Rough figures, taken from calculations and perturbed at random

At the approximate HSE06 level, the C_O-Mg_Ga complex in monoclinic Ga2O3 (remark: the host may rearrange around C_O–Mg_Ga(+1); the host may rearrange around C_O(+2)) shows a binding energy Eb for C_O^+2 + Mg_Ga^-1 → (C_O-Mg_Ga)^+1 (positive means attraction) of 0.77 eV. At the approximate HSE06 level, the F_O-v_Si complex in low quartz (O2Si) shows an acceptor ionization energy (−1/0) of 3.84 eV. According to approximate r2SCAN, interstitial Ag (Ag_i) diffusion in corundum Al2O3 (1+ charge state) has a migration barrier in the (0 0 1) plane of 1.02 eV. At the approximate r2SCAN level, interstitial O (O_i) diffusion in zincblende GaSb (neutral charge state) shows a 3D migration barrier of 1.26 eV. At the approximate HSE06 level, Si migration by the interstitial mechanism in GeO2 (P3121) (α-quartz, charge 0) (remark: r2SCAN's barrier changed by +0.45 eV from the smaller supercell to the larger, so it may not be converged in the cell's size; In r2SCAN a form with the displaced host atom further from the guest, or the host further rearranged, lies up to 0.1 eV below the lowest compact form; At the highest saddle the closed shell isn't the lowest electronic state) shows a 3D migration barrier of 3.25 eV. According to approximate HSE06, Al migration by the interstitial mechanism in GaN (P63mc) (wurtzite, charge +1) has a migration barrier in the (0 0 1) plane of 1.57 eV. At the approximate HSE06 level, the Zn_Ga-H_i complex in zincblende AsGa (F-43m, #216) (remark: at or just beyond a band edge in HSE06) shows a (−2/0) CTL above the VBM of 1.39 eV. According to approximate r2SCAN, H migration by the interstitial mechanism in SiC (F-43m) (3C, charge -1) (remark: The final single points moved r2SCAN's barrier by -0.21 eV, so it depends on the k-points, or on which electronic state a run finds; At the lowest form or the saddle a carrier is only weakly bound, and spreads over much of the supercell) has a 3D migration barrier of 1.91 eV. According to approximate HSE06, the Mg_In-Zn_In complex in zincblende InP (F-43m, #216) has a binding energy Eb for neutral pair from neutral constituents (positive means attraction) of -0.31 eV. At the approximate HSE06 level, the Mg_Hf-Sr_Hf complex in ordered Hf0.5Zr0.5O2 (Pc, #7) (an ordered alloy) (remark: the host may rearrange around Mg_Hf–Sr_Hf(+1)) shows a donor ionization energy (0/+1) of 4.65 eV. At the approximate HSE06 level, migration of the Cl_O–v_O pair in rhombohedral AlLaO3 (3+ charge state) (remark: The guest and the vacancy have formal charges of one sign, so they may repel, and be kept together only by the definition) shows a 3D migration barrier of 1.23 eV. At the approximate HSE06 level, the Al_Ga-v_O complex in GaInO4Zn (P2/m, #10) (an ordered alloy) shows a binding energy Eb for Al_Ga^0 + v_O^0 → (Al_Ga-v_O)^0 (positive means attraction) of -0.69 eV.